Approximate values: calculated results with some random noise added.

Approximate HSE06 predicts the complex binding energy (neutral pair from neutral constituents, positive means attraction) for Ge-site P paired with Ge-site Si (P_Ge–Si_Ge) in alpha-quartz germanium dioxide to be 0.0 eV.
Within approximate HSE06, the complex binding energy (neutral pair from neutral constituents, positive means attraction) for Hf-site Si paired with an interstitial H atom (Si_Hf–H_i) in ordered Hf0.5Zr0.5O2 (Pc, an ordered alloy) comes to 1.56 eV.
In this work, the complex binding energy (neutral pair from neutral constituents, positive means attraction) for Hf-site Y paired with an O-site vacancy (Y_Hf–V_O) in HfSiO4 (hafnium silicate) (I4_1/amd) at the approximate HSE06 level is 3.23 eV.
For the complex binding energy (neutral pair from neutral constituents, positive means attraction) for N-site C paired with B-site Mg (C_N–Mg_B) in cubic boron nitride, the approximate HSE06 value is about 1.7 eV.
Within the approximate HSE06 approximation, the complex binding energy (neutral pair from neutral constituents, positive means attraction) for S-site F paired with S-site Se (F_S–Se_S) in 2H-molybdenum disulfide (remark: F_S–Se_S(0) has its parts in two layers) takes the value -0.32 eV.
Going by approximate HSE06, the complex binding energy (neutral pair from neutral constituents, positive means attraction) for Ge on Zr's site next to a vacancy of Zr in monoclinic ZrO2 (P21/c) (remark: the host may rearrange around Ge_Zr–v_Zr(0); the host may rearrange around v_Zr(0); v_Zr can rearrange into a lower defect) should be about 0.64 eV.
The complex binding energy (neutral pair from neutral constituents, positive means attraction) that approximate HSE06 assigns to Mo on In's site next to Si on In's site in bixbyite In2O3 (Ia-3) is -0.62 eV.
With the approximate HSE06 functional, the complex binding energy (neutral pair from neutral constituents, positive means attraction) for In-site Mg paired with an In-site vacancy (Mg_In–V_In) in bixbyite indium oxide (Ia-3) works out to 1.19 eV.
The approximate HSE06 functional places the complex binding energy (neutral pair from neutral constituents, positive means attraction) for Mg on C's site next to interstitial H in C (Fd-3m) at 3.47 eV.
Note on Si-site B paired with O-site N (B_Si–N_O) in alpha-quartz silica: complex binding energy (neutral pair from neutral constituents, positive means attraction) with approximate HSE06 is about 1.33 eV.
Checked the approximate HSE06 complex binding energy (neutral pair from neutral constituents, positive means attraction) for S-site C paired with W-site Ta (C_S–Ta_W) in tungstenite (tungsten disulfide) (P6_3/mmc) and got 0.3 eV.
Approximate HSE06 | Hf-site Ga paired with Hf-site Sc (Ga_Hf–Sc_Hf) in ordered Hf0.5Zr0.5O2 (Pc, an ordered alloy) (remark: the host may rearrange around Ga_Hf–Sc_Hf(0)) | complex binding energy (neutral pair from neutral constituents, positive means attraction) | 1.15 eV
[approximate HSE06] The complex binding energy (neutral pair from neutral constituents, positive means attraction) for C-site N paired with an interstitial H atom (N_C–H_i) in 4H-silicon carbide is 3.14 eV.
Approximate HSE06 complex binding energy (neutral pair from neutral constituents, positive means attraction) for O-site N paired with Hf-site Sr (N_O–Sr_Hf) in ordered Hf0.5Zr0.5O2 (Pc, an ordered alloy): about 2.55 eV.
The complex binding energy (neutral pair from neutral constituents, positive means attraction) obtained with approximate HSE06 for Ti-site Al paired with Ti-site Mg (Al_Ti–Mg_Ti) in anatase (titanium dioxide) (remark: the host may rearrange around Al_Ti–Mg_Ti(0)) is about 1.19 eV.
[approximate HSE06] The complex binding energy (neutral pair from neutral constituents, positive means attraction) for substitutional As paired with a native C interstitial (As_C–C_i) in cubic diamond (carbon) is 5.25 eV.
When substitutional B paired with substitutional O (B_C–O_C) in C (carbon) (Fd-3m) is treated with approximate HSE06, the complex binding energy (neutral pair from neutral constituents, positive means attraction) is about 4.76 eV.
Based on approximate HSE06, the complex binding energy (neutral pair from neutral constituents, positive means attraction) for Si on Hf's site next to Y on Hf's site in monoclinic HfO2 (P21/c) is estimated at about 0.74 eV.
